Values estimated by a neural network for possibly hypothetical materials (not first-principles results):

With ML-r2SCAN+rVV10, we obtain for Bi(0001) on La2SiO5(−101) (X1 oxyorthosilicate structure) (remark: this method failed a lab check) an interfacial work of separation of 0.36 J/m^2. With ML-HSE06, we obtain for layered perovskite Sr2Nb2O7 (Cmc21) a static dielectric constant κ of 55.8. Calculations on the (100) face of YSc2Si4 (Immm) with ML-RPBE yield a RPBE-calculated carbon adsorption energy ΔE_C* of 2.20 eV. Calculations on BaCa7Sc4Nb4O24 (P-43m) with ML-PBE0 yield an estimated VBM–CBM gap of 5.34 eV.